the Mg-Zr-Au compound MgZr₂Au in C2/m, No. 12 was studied in ML-r²SCAN, where its resistivity–mean free path product along the best axis equals 13.8 ×10⁻¹⁶ Ω m².
Within ML-r2SCAN+rVV10, Pm-3m SrHg(100) on I41/a CaWO4(001) is found to have a dipole-induced potential shift at the interface of -0.42 eV.
the potassium magnesium cobalt hydride KMgCoH₆ in P312, No. 149 was studied in ML-r²SCAN, where its c-axis electron effective mass equals 1.53 m_0.
Within ML-r2SCAN+rVV10, BiSeI (bismuth selenide iodide) in P4/nmm, No. 129 (absolute temperature 300 K) is found to have a median τ of heat-carrying phonons of 11.6 ps.